Estimates, from a fitted model

For each compound: ML-estimated shear modulus [GPa]; ML-estimated volume per atom [Å³]; ML-estimated Debye temperature [kelvins]; ML-estimated bulk modulus [GPa]; ML-estimated thermal conductivity k [W/mK]
CoNbTi: 63, 14.95, 370, 179, 14.9
Sc4Si3O12: 83, 11.36, 701, 175, 8.7
GeK<sub>2</sub>O<sub>5</sub>Zn<sub>2</sub>: 28.9, 14.88, 365, 70, 3.17
AlEr<sub>2</sub>Pt<sub>2</sub>: 47.9, 19.85, 233, 122, 16.7
NbGaRu: 84, 15.32, 347, 219, 8.5
Au<sub>11</sub>Mn<sub>5</sub>: 35.4, 16.59, 197, 110, 48.3
EuFe<sub>4</sub>KSb<sub>4</sub>: 25.6, 23.0, 214, 42.3, 1.92
Sr0.02Ca0.98CO3: 34.0, 11.86, 493, 70, 1.92
CaCo<sub>1.78</sub>Fe<sub>0.22</sub>As<sub>2</sub>: 42.5, 16.58, 272, 67, 10.1
MnCuCl6: 10.2, 23.3, 201, 17.0, 1.31
Ta<sub>0.26</sub>Fe<sub>0.74</sub>: 92, 12.79, 382, 202, 19.1
ordered Si<sub>0.5</sub>Sn<sub>0.5</sub>S<sub>2</sub>: 13.0, 24.7, 230, 20.3, 2.31
Cs<sub>5</sub>GeSb<sub>3</sub>: 6.2, 44.0, 109, 14.1, 0.52
Pd<sub>0.92</sub>Pt<sub>0.08</sub>B<sub>1.99</sub>: 86, 9.42, 468, 223, 30.8
In<sub>0.95</sub>Ga<sub>0.05</sub>AlN<sub>2</sub>: 87, 12.61, 562, 166, 19.2
Be<sub>2</sub>Si<sub>0.9</sub>Ge<sub>0.1</sub>O<sub>4</sub>: 100, 8.88, 908, 198, 15.2